## AlGeAs (space group No. 160)
ML-r2SCAN results
remark: without LO-TO splitting
ω<sub>max</sub>(Γ): 388 cm⁻¹

## strontium oxide SrO (space group No. 225), vacancy on the Sr sublattice
ML-r2SCAN results
remark: further charges may be stable
E(+1/0) - E<sub>VBM</sub>: 0.35 eV

## TiV2AuN (titanium vanadium gold nitride) (space group P4/mmm)
ML-PBEsol results
predicted band gap E<sub>g</sub>: 0.00 eV

## P-3m1 SrMg2Sb2(0001) on R-3m NaHoS2(0001)
ML-r2SCAN+rVV10 with HSE06 band edges results
remark: 4f levels left out
VBM of SrMg<sub>2</sub>Sb<sub>2</sub> relative to NaHoS<sub>2</sub>: 2.06 eV

## Pm-3m KMgF3(100) on R-3c NdAlO3(10-14)
ML-r2SCAN+rVV10 with HSE06 band edges results
remark: 4f levels left out
VBM of KMgF<sub>3</sub> relative to NdAlO<sub>3</sub>: -2.67 eV

## SrY<sub>3</sub>Ga<sub>16</sub>Ni<sub>6</sub>Ru<sub>4</sub>Rh<sub>2</sub> (space group No. 107)
ML-r2SCAN results
formation energy from the elements: -0.58 eV/atom

## SiGe(110) (F-43m)/CeO<sub>2</sub>(111) (Fm-3m)
ML-r2SCAN+rVV10 with HSE06 band edges results
VBM of SiGe relative to CeO<sub>2</sub>: 2.44 eV

## Nb<sub>28</sub>Zn<sub>12</sub>Si<sub>2</sub>C<sub>21</sub> (space group No. 2), (011)-oriented surface
ML-RPBE results
ΔE_C (RPBE): 1.83 eV

## EuSrTeF (space group No. 129), (101)-oriented surface, from the bulk band edges
ML-HSE06 results
ionisation energy: 3.21 eV

## Co(0001) (P6<sub>3</sub>/mmc) on a Si(110) (Fd-3m) substrate
ML-r2SCAN+rVV10 with HSE06 band edges results
remark: this method failed a lab check
n-type SBH: 0.54 eV

## KW3O2N2 (space group R-3m)
ML-r2SCAN results
predicted band gap E<sub>g</sub>: 0.00 eV

## Zn3N4F12 (space group I-43m)
ML-r2SCAN results
conduction-band effective mass: 7.8 m_0

## MoF<sub>6</sub>Al<sub>5</sub> (space group No. 71), (001)-oriented surface
an ML model of the study of adsorption in HSE06 (starting from r2SCAN's structures) results
energy of hydrogen adsorption with the Heyd–Scuseria–Ernzerhof (HSE06) functional: -0.25 eV

## LaRh(111) (Cmcm) on an InGa<sub>3</sub>N<sub>4</sub>(010) (Cm) [wurtzite (11-20)] substrate
ML-r2SCAN+rVV10 with HSE06 band edges results
remark: this method failed a lab check
n-type SBH: 0.45 eV

## Sc<sub>5</sub>Ta<sub>24</sub> intermetallic (space group No. 217)
ML-r2SCAN results
G-modulus: 45.8 GPa

## Bi<sub>2</sub>GeTe<sub>4</sub>(0001) (R-3m)/InP(111)B (F-43m), lattice match 2
ML-r2SCAN+rVV10 with HSE06 band edges results
VBM of Bi<sub>2</sub>GeTe<sub>4</sub> relative to InP: -0.47 eV

## silver copper thallium fluoride Ag<sub>2</sub>CuTlF<sub>6</sub> (space group No. 14)
ML-r2SCAN results
formation energy from the elements: -1.56 eV/atom

## melt-quenched amorphous Al<sub>0.57</sub>Si<sub>0.43</sub>O<sub>1.06</sub>N<sub>0.43</sub>
ML-r2SCAN results
remark: a learned potential made the glass
formation energy: -2.42 eV/atom

## tantalum molybdenum sulfide Ta<sub>2</sub>MoS<sub>6</sub> (space group No. 8)
ML-r2SCAN+rVV10 results
predicted band gap E<sub>g</sub>: 0.00 eV

## Ir(001) deposited on SrMoO<sub>4</sub>(001)
ML-r2SCAN+rVV10 with HSE06 band edges results
n-type SBH: 1.40 eV

## melt-quenched amorphous Si<sub>0.43</sub>Y<sub>0.21</sub>Mg<sub>0.2</sub>Ba<sub>0.16</sub>O<sub>0.85</sub>N<sub>0.46</sub>
ML-r2SCAN results
remark: a learned potential made the glass
static relative permittivity: 12.3

## Li2V3O5 (space group P41)
ML-r2SCAN+U results
conduction-band effective mass: 9.0 m_0

## K<sub>2</sub>Te<sub>2</sub>O<sub>7</sub> (space group No. 15)
ML-r2SCAN results
high-frequency dielectric constant: 3.10

## barium aluminum tin oxide Ba<sub>2</sub>Al<sub>2</sub>Sn<sub>2</sub>O (space group No. 139)
ML-r2SCAN results
bulk modulus B: 42.5 GPa